Estimates for ideal, clean interfaces

Task: estimate the ML-r2SCAN+rVV10 result for a W(110) (Im-3m)/Sr2B2O5(001) (P21/c) junction (remark: this method failed a lab check: work of separation).
Answer: ideal work of separation (W_sep) 1.21 J/m^2

Task: estimate the ML-r2SCAN+rVV10 result for a RuAs2(010) (Pnnm)/B6O(0001) (R-3m) junction.
Answer: ideal work of separation (W_sep) 2.68 J/m^2

Task: estimate the ML-r2SCAN+rVV10 result for Pnma NiSi(111) on P6/mmm HfB2(11-20).
Answer: ideal work of separation (W_sep) 4.16 J/m^2

Task: estimate the ML-r2SCAN+rVV10 result for a FeCo(110) (Pm-3m)/NiB(111) (Cmcm) junction.
Answer: ideal work of separation (W_sep) 4.56 J/m^2

Q: What does ML-r2SCAN+rVV10 give for a Co2MnGe(111) (Fm-3m)/LiPb(11-20) (R-3m) junction?
A: The ideal work of separation (W_sep) is 2.41 J/m^2.

Q: What does ML-r2SCAN+rVV10 give for a Pt5Se4(001) (P21/c)/BP(110) (F-43m) junction (remark: this method failed a lab check: work of separation)?
A: The ideal work of separation (W_sep) is 1.76 J/m^2.

Task: estimate the ML-r2SCAN+rVV10 result for I4/mmm Ba2ZrS4(001) on I41/a ZrGeO4(001).
Answer: ideal work of separation (W_sep) 0.81 J/m^2

Task: estimate the ML-r2SCAN+rVV10 result for a MgPd(110) (Pm-3m)/Sr3V2O8(01-12) (R-3m) junction (remark: this method failed a lab check: work of separation).
Answer: ideal work of separation (W_sep) 0.89 J/m^2

Q: What does ML-r2SCAN+rVV10 give for Sb(0001) deposited on Sn-terminated Zr2SnC(0001) (remark: this method has passed no lab check, and failed one on pairs that react)?
A: The separation work is 0.81 J/m^2.

Q: What does ML-r2SCAN+rVV10 give for Ti(0001) deposited on PbWO4(001) (remark: this method failed a lab check: a work of adhesion's change between two substrates)?
A: The separation work is 3.11 J/m^2.

Q: What does ML-r2SCAN+rVV10 give for a Co2Al9(101) (P21/c)/TiSe2(0001) (P-3m1) junction?
A: The ideal work of separation (W_sep) is 1.46 J/m^2.

Task: estimate the ML-r2SCAN+rVV10 result for a GaN(100) (F-43m)/GdNbO4(110) (C2/c) junction.
Answer: ideal work of separation (W_sep) 1.84 J/m^2